Estimates for ideal, clean interfaces

According to estimated r2SCAN+rVV10, Pm-3m SrHg(110) on Cmcm ScGe2(021) has a work of separation of 1.83 J/m².
At the estimated r2SCAN+rVV10 level, cubic La(100) grown on cubic Na<sub>2</sub>Te(111) (remark: this method failed a lab check: work of separation) shows a work of separation of 0.51 J/m².